compound & space group & method & remark & result \\
\hline
UNaBrCl4 & C2/m & ML-r²SCAN+U+rVV10 and PBEsol+U & - & electronic permittivity 3.25 \\
amorphous Te0.92Sb0.05Ge0.03 & - & ML-r²SCAN+rVV10 & a learned potential made the glass & Young's modulus 19.4 GPa \\
Fe8BeBAs4 & I422 & ML-DFT (r2SCAN) & - & bulk modulus 119 GPa \\
WBe15S16 & I-43m & ML-DFT (r2SCAN) & - & formation energy -1.04 eV/atom \\
InCuPtRh & F-43m & ML-DFT (r2SCAN) & - & plasma frequency 5.31 eV \\
amorphous Ge0.75Ti0.25O2 & - & ML-DFT (r2SCAN) & a learned potential made the glass & static dielectric constant 7.7 \\
(0001)-oriented CdZn2S3 surface & R-3 & ML-DFT (r2SCAN) & - & surface energy 0.38 J/m2 \\
InMnHf2 & P4/mmm & ML-DFT (r2SCAN) & - & formation energy -0.14 eV/atom \\